Estimates for ideal, clean interfaces

Nb2AlC (0001) (P6_3/mmc) grown on CaCrO4 (110) (I4_1/amd); ML-r2SCAN+rVV10 (remark: this method failed a lab check: work of separation); work of separation 3.04 J/m^2
NiTe2 (0001) (P-3m1) grown on HfSiO4 (100) (I4_1/amd); ML-r2SCAN+rVV10 (remark: this method failed a lab check: work of separation); work of separation 0.35 J/m^2
V2GaC (0001) (P6_3/mmc) grown on TiAl (110) (P4/mmm); ML-r2SCAN+rVV10; work of separation 4.16 J/m^2
MoSe2 (0001) (P6_3/mmc) grown on LaSF (001) (P4/nmm); ML-r2SCAN+rVV10; work of separation 0.29 J/m^2
LaMg3 (111) (Fm-3m) grown on V3S (110) (I-42m); ML-r2SCAN+rVV10; work of separation 2.17 J/m^2
P-4m2 AlGaAs2(100) [zincblende (110)] on P41212 SiO2(100); ML-r2SCAN+rVV10; work of separation 1.58 J/m^2
Ni2Ge (100) (Pnma) grown on PrCd (110) (Pm-3m); ML-r2SCAN+rVV10; work of separation 2.7 J/m^2
CoAl(110) on OsO2(101) (rutile structure); ML-r2SCAN+rVV10 (remark: this method has passed no lab check, and failed one on pairs that react); work of separation 2.94 J/m^2
Hf5Te4 (110) (I4/m) grown on Nb (110) (Im-3m); ML-r2SCAN+rVV10; work of separation 2.32 J/m^2
NaCl (100) (Fm-3m) grown on RbO (001) (Immm); ML-r2SCAN+rVV10; work of separation 0.17 J/m^2
IrO2 (101) (P4_2/mnm) grown on MgF2 (100) (P4_2/mnm); ML-r2SCAN+rVV10 (remark: this method failed a lab check: work of separation); work of separation 1.24 J/m^2
Dy (10-11) (P6_3/mmc) grown on Ta4N5 (001) (I4/m); ML-r2SCAN+rVV10; work of separation 3.01 J/m^2
Bi2Ir2O7 (100) (Fd-3m) grown on CdP2 (100) (Pna2_1); ML-r2SCAN+rVV10 (remark: this method failed a lab check: work of separation); work of separation 1.43 J/m^2
Rh (110) (Fm-3m) grown on RbDyO2 (0001) (R-3m); ML-r2SCAN+rVV10 (remark: this method failed a lab check: work of separation); work of separation 0.56 J/m^2
Fm-3m Pt(110) on Fm-3m CaF2(110); ML-r2SCAN+rVV10 (remark: this method failed a lab check: work of separation); work of separation 0.77 J/m^2
film of Hf (0001) on BaSO4 (100); ML-r2SCAN+rVV10 (remark: this method failed a lab check: a work of adhesion's change between two substrates); work of separation 1.15 J/m^2
Pd2B (010) (Pnnm) grown on BaSiO3 (001) (P2_12_12_1); ML-r2SCAN+rVV10 (remark: this method failed a lab check: work of separation); work of separation 0.76 J/m^2
CuPN2 (110) (I-42d) grown on Mg3Nb6O11 (10-10) (P-3m1); ML-r2SCAN+rVV10; work of separation 2.83 J/m^2
film of CuAu (101) on SrO (110); ML-r2SCAN+rVV10 (remark: this method failed a lab check: a work of adhesion's change between two substrates); work of separation 1.16 J/m^2
RuO2 (101) (P4_2/mnm) grown on AlO2H (100) (Pnma); ML-r2SCAN+rVV10 (remark: this method failed a lab check: work of separation); work of separation 2.16 J/m^2
V2GaC (0001) (P6_3/mmc) grown on YPO4 (110) (I4_1/amd); ML-r2SCAN+rVV10 (remark: this method failed a lab check: work of separation); work of separation 1.73 J/m^2
MoSi2 (001) (I4/mmm) grown on SnF3 (100) (Fm-3m); ML-r2SCAN+rVV10 (remark: this method failed a lab check: work of separation); work of separation 1 J/m^2
Hf3Te2 (001) (I4/mmm) grown on Pd4S (001) (P-42_1c); ML-r2SCAN+rVV10; work of separation 1.66 J/m^2
TaTe4 (100) (P4/mcc) grown on Ag2O (110) (Pn-3m); ML-r2SCAN+rVV10 (remark: this method failed a lab check: work of separation); work of separation 1.03 J/m^2